Estimated by a model fitted to DFT

{"formula": "orthorhombic PbBr₂(001) grown on trigonal La₂O₃(011̄1)", "xc": "ML-r²SCAN+rVV10", "interfacial work of separation [J/m2]": 0.51}
{"formula": "β-ThCl₄(100) grown on stannite Cu₂CdSnTe₄(101)", "xc": "ML-r²SCAN+rVV10", "interfacial work of separation [J/m2]": 0.22}